Neural-network predictions for real and hypothetical materials (not simulated directly).

When CaCuZnMnSe4 (P4/nmm) is calculated with ML-r2SCAN meta-GGA, the predicted E_gap is 0.0 eV.

When a selenium vacancy defect (VSe) in YLaSe3 (P21/m) is calculated with ML-DD-RSH-CAM (remark: further charges may be stable), the transition level ε(0/−) measured from the VBM is 1.9 eV.

We ran ML-HSE06 hybrid DFT on germanium-site cobalt (CoGe) in GeS (germanium(II) sulfide) (Pnma) (remark: further charges may be stable) and found that its transition level ε(0/−) measured from the VBM is 1.2 eV.

When ScCo on 6H-SiC(000-1) is calculated with ML-r2SCAN meta-GGA, the interfacial energy is 1.5 J/m2.